formula & space group & system & method & remark & result \\
\hline
Al0.375In0.625P–In0.75Al0.25As0.75P0.25 heterointerface, coherently strained to (001)-oriented GaAs & - & - & ML-HSE06+SOC & this method failed a lab check & conduction band offset E_c(In0.75Al0.25As0.75P0.25) − E_c(In0.625Al0.375P) -0.43 eV \\
Rh(111)–LiYF4(112) (scheelite type) interface & - & - & ML-r²SCAN+rVV10 with HSE06 band edges & - & n-SBH 4.57 eV \\
RbLiPuS3 & Cmcm & (001) surface, from the bulk band edges & ML-hybrid DFT (HSE06) & - & E_vac − E_VBM 5.52 eV \\
Al3C & P-4m2 & - & ML-DFT (r2SCAN) & - & orientation-averaged linear expansion coefficient α(300 K) 9.7 10⁻⁶/K \\